Surrogate-model predictions for known or invented materials (not simulated directly):

compound, method, remark, result
In0.625Al0.25Ga0.125P/In0.3125Al0.5625Ga0.125As heterojunction on GaP(001), ML-HSE06 with spin–orbit coupling, this method failed a lab check, valence-band offset (In0.625Al0.25Ga0.125P minus In0.3125Al0.5625Ga0.125As) -0.41 eV
In0.5Ga0.5P/Al0.6875Ga0.3125P on GaP(001), ML-HSE06 with spin–orbit coupling, this method failed a lab check, valence-band offset (In0.5Ga0.5P minus Al0.6875Ga0.3125P) 0.59 eV
GaAs1−xPx (x = 0.8125)/In0.3125Al0.125Ga0.5625As heterojunction on InP(001), ML-HSE06 with spin–orbit coupling, this method failed a lab check, valence-band offset (GaAs0.1875P0.8125 minus In0.3125Al0.125Ga0.5625As) 0.01 eV
AlAs0.75Sb0.25/In0.25Ga0.75As on Si(110), ML-HSE06 with spin–orbit coupling, this method failed a lab check, valence-band offset (AlAs0.75Sb0.25 minus In0.25Ga0.75As) -0.18 eV